# ML estimates for known or invented materials

1. monoclinic Ga3Nb12AsO36 [#8], (010) surface plane: ML-r²SCAN+U ionization energy 6.96 eV
2. SiGe (Ge content 90.625%)/SiGe (Ge content 75%) on Si0.71875Ge0.1875Sn0.09375(001): ML-HSE06+SOC (remark: this method failed a lab check) hole barrier from the first layer into the second 0.18 eV